Machine-learning estimates, not calculations

According to ML-HSE06, the W_Si-K_i complex in Si2N2O (Cmc21) (remark: shallow levels aren't counted) has a position of the +1/0 level above the VBM of 4.25 eV.
According to estimated HSE06, a nearest-neighbor pair of a Cl interstitial and B at an Al site in wurtzite AlN (remark: shallow levels aren't counted) has a +1/0 charge-state transition energy above the VBM of 3.11 eV.
At the ML-HSE06 level, the Se_O substitutional defect and the Hf-on-Be substitution on neighbouring sites in wurtzite BeO (remark: shallow levels aren't counted) shows a +3/+2 ionization level above the VBM of 0.4 eV.
At the ML-HSE06 level, a vacancy on the In sublattice in the first coordination shell of an interstitial F atom in zinc-blende InP (remark: shallow levels aren't counted) shows a (0/-1) level measured from the valence band maximum of 0.61 eV.
At the estimated HSE06 level, interstitial C next to interstitial Li in wurtzite GaN (remark: shallow levels aren't counted) shows an energy of the +3/+2 transition above the valence band top of 0.63 eV.
At the ML-HSE06 level, a single Cl atom replacing O directly beside Na at a site normally held by Al in α-Al2O3 (remark: shallow levels aren't counted) shows a ε(0/-1) referenced to the valence band edge of 1.35 eV.
According to ML-predicted HSE06, a vacancy on the Zr site next to an extra, interstitial Cr atom in monoclinic ZrO2 (remark: shallow levels aren't counted) has a thermodynamic 0/-1 level above the valence band of 1.64 eV.
According to ML-predicted HSE06, Li on Hf's site next to W on Hf's site in HfZrO4 (Pc) (an ordered alloy) (remark: shallow levels aren't counted) has a thermodynamic +1/-1 level above the valence band of 1.27 eV.
At the ML-HSE06 level, the C_N-Ca_Si pair in β-Si3N4 (P63/m) (remark: shallow levels aren't counted) shows a E(-2/-3) − E_VBM of 3.87 eV.
At the ML-HSE06 level, a nearest-neighbor pair of niobium replacing a boron atom and iron replacing a boron atom in cubic BAs (remark: shallow levels aren't counted) shows a ε(0/-1) above the valence band maximum of 1.51 eV.
At the ML-HSE06 level, the Sr_Hf-Zr_Hf pair in HfSiO4 (I41/amd) (remark: shallow levels aren't counted) shows a ε(+1/0) above the valence band maximum of 0.34 eV.
According to estimated HSE06, one Ga atom in an interstitial position and the Sr_Ga substitutional defect on neighbouring sites in β-Ga2O3 (remark: shallow levels aren't counted) has a position of the +2/0 level above the VBM of 4.03 eV.
According to surrogate HSE06, an interstitial F atom immediately neighbouring N at a site normally held by Si in zinc-blende SiGe (an ordered alloy) (remark: shallow levels aren't counted) has a location of ε(-1/-2) above the valence band edge of 0.99 eV.
According to ML-predicted HSE06, the Cl_C-Pt_C complex in 4H-SiC (P63mc) (remark: shallow levels aren't counted) has a thermodynamic +2/+1 level above the valence band of 1.66 eV.
At the estimated HSE06 level, I on O's site next to interstitial O in low quartz (SiO2) (remark: shallow levels aren't counted) shows a transition level for +2/+1 relative to the VBM of 0.46 eV.
According to ML-HSE06, an extra, interstitial fluorine atom beside silicon substituting for titanium in anatase TiO2 (remark: shallow levels aren't counted) has an energy of the +2/+1 transition above the valence band top of 0.65 eV.
According to ML-HSE06, a complex of a C_Te substitution and calcium at a zinc site in zinc-blende ZnTe (remark: shallow levels aren't counted) has a E(0/-2) − E_VBM of 0.43 eV.
At the estimated HSE06 level, a nearest-neighbor pair of a Co interstitial and As at an O site in monoclinic HfO2 (P21/c) (remark: shallow levels aren't counted) shows a +3/+2 thermodynamic level (from VBM) of 1.8 eV.
At the estimated HSE06 level, a complex of a Hf atom occupying an In site and Li in place of one Ga atom in InGaZnO4 (P2/m) (an ordered alloy) (remark: shallow levels aren't counted) shows a location of ε(+1/0) above the valence band edge of 0.46 eV.
According to surrogate HSE06, the first-neighbour pair formed by the Ge monovacancy and substitutional Ge on the O site in α-quartz GeO2 (remark: shallow levels aren't counted) has a transition level above valence band (+1/0) of 3.35 eV.
According to surrogate HSE06, a single Y atom replacing O and Sn on the Y sublattice side by side in cubic Y2O3 (Ia-3) (remark: shallow levels aren't counted) has a transition level above valence band (0/-1) of 4.3 eV.
According to estimated HSE06, Mn on C's site next to interstitial Be in cubic diamond (C) (remark: shallow levels aren't counted) has a transition level above valence band (+3/+2) of 0.02 eV.
According to ML-estimated HSE06, a platinum substitutional adjacent to a vanadium interstitial in Si (remark: shallow levels aren't counted) has a charge-state transition level (-/0) referenced to the VBM of 0.9 eV.
At the estimated HSE06 level, the Al_In-Cr_i complex in bixbyite In2O3 (remark: shallow levels aren't counted) shows a +2/+1 level, VBM-referenced of 2.21 eV.